Surrogate-model predictions for real and hypothetical materials:

## In0.5625Ga0.4375As/In0.4375Al0.5Ga0.0625As on GaAs(001)
ML-HSE06 + spin-orbit coupling results
remark: this method failed a lab check
valence band discontinuity ΔEv (positive if higher in In0.5625Ga0.4375As): 0.32 eV

## monolayer tungsten diselenide supported on cobalt disilicide (110)
ML-r2SCAN+rVV10 with HSE06 band edges results
remark: this method failed a lab check
ΦBn: 0.86 eV

## F6 I1 Na3 Sn2 (R-3c), Mg(Na), defect formation energy minimized over growth conditions
ML-r2SCAN with HSE06 band edges results
remark: further charges may be stable
formation energy (EF = Eg/2): 0.89 eV

## film of tantalum carbide (100) [Fm-3m] on SmSI(0001) [R-3m]
ML-r2SCAN+rVV10 with HSE06 band edges results
remark: this method failed a lab check; 4f levels left out
ΦBn: 0.22 eV